formula & symmetry & functional & density of states at the Fermi energy [per eV per atom] \\
\hline
CsPd$_{2}$Fe$_{2}$ intermetallic & No. 12 & ML-r2SCAN meta-GGA & 0.53 \\
Sr$_{2}$Au$_{7}$Bi intermetallic & No. 115 & ML-r2SCAN meta-GGA & 0.31 \\
La2MnPt7P3 & I-4m2 & ML-r2SCAN meta-GGA & 0.38 \\
Ti$_{3}$Al$_{5}$Ni$_{5}$C$_{3}$ (titanium aluminum nickel carbide) & No. 65 & ML-r2SCAN meta-GGA & 0.41 \\
SrPdBi$_{2}$ intermetallic & No. 12 & ML-r2SCAN+rVV10 & 0.42 \\
Ag8 Cu8 Rh1 Sn7 Te32 Zn8 & No. 5 & ML-r2SCAN+rVV10 & 0.14 \\
Y2ZrAu2 & P4/mbm & ML-r2SCAN meta-GGA & 0.9 \\
Zn5Ti2In5 & C2/m & ML-r2SCAN meta-GGA & 0.35 \\
CaRh$_{2}$As$_{4}$ (calcium rhodium arsenide) & No. 139 & ML-r2SCAN meta-GGA & 0.46 \\
LaAuTl$_{2}$ intermetallic & No. 63 & ML-r2SCAN+rVV10 & 0.49 \\
Be3 Ge16 S24 Tm21 & No. 38 & ML-r2SCAN+rVV10 & 0.10 \\
HfTaSb$_{4}$ (hafnium tantalum antimonide) & No. 191 & ML-r2SCAN meta-GGA & 0.45 \\
AgZr5Te10 & P-1 & ML-r2SCAN+rVV10 & 0.37 \\
YbNi3S8 & R-3 & ML-r2SCAN meta-GGA & 0.36 \\
NbV$_{3}$Mo$_{2}$ intermetallic & No. 123 & ML-r2SCAN+rVV10 & 1.0 \\
BaSrBiAs & I4/mmm & ML-r2SCAN+rVV10 & 0.21 \\